Machine-learning estimates, not calculations

Within ML-estimated HSE06, La on Hf's site next to O on Hf's site in HfZrO4 (space group Pc) (an ordered alloy) (remark: shallow levels aren't counted) is found to have a trap depth Ec − Et (2−/3−) of 2.23 eV.